Output of a DFT surrogate for known or invented materials (not calculations).

With ML-r²SCAN, we obtain for a crystalline niobium nitride/amorphous silica stack (remark: a learned potential made the glass; this method failed a lab check) a metal gate effective work function of 3.53 eV.
With ML-r²SCAN, we obtain for Sc$_4$SiPo$_3$ (P2/c, No. 13) a bulk modulus of 59 GPa.